Machine-learning estimates for materials that may not exist (not calculations):

* Ge22H24O8 [P-1]: ML-r2SCAN+SOC valence spin splitting 0.00 meV
* NaMnRhBr6 [P312]: ML-r2SCAN+SOC valence spin splitting 26.50 meV
* C16H11OI [P1]: ML-r2SCAN+SOC valence spin splitting 5.01 meV
* CsNa2PS4 [P-42_1c]: ML-r2SCAN+SOC valence spin splitting 0.02 meV
* Si15H22N2 [P2_1]: ML-r2SCAN+SOC valence spin splitting 0.02 meV
* MnZn3F12 [Cmc2_1]: ML-r2SCAN+SOC valence spin splitting 0.02 meV
* B13H15ClO [P-1]: ML-r2SCAN+SOC valence spin splitting 0.00 meV
* Ge24H26N2O2Si2 [P-1]: ML-r2SCAN+SOC valence spin splitting 0.00 meV
* KHF2 [P-1]: ML-r2SCAN+SOC valence spin splitting 0.00 meV
* C28H26Ir4NiO4 [P-1]: ML-r2SCAN+SOC valence spin splitting 0.00 meV
* V12H24Br2BaN6O7 [C2]: ML-r2SCAN+SOC valence spin splitting 1.73 meV
* Ra3AlS4H [Pnma]: ML-r2SCAN+SOC valence spin splitting 0.00 meV
* AgScTiSe4 [Imma]: ML-r2SCAN+SOC valence spin splitting 0.00 meV
* Na4Li2W3O12 [P-1]: ML-r2SCAN+SOC valence spin splitting 0.00 meV
* Ba(OH3)(BH4)2 [Pca21]: ML-r2SCAN+SOC valence spin splitting 0.05 meV
* La4ScInAg6B4O18 [P-1]: ML-r2SCAN+SOC valence spin splitting 0.00 meV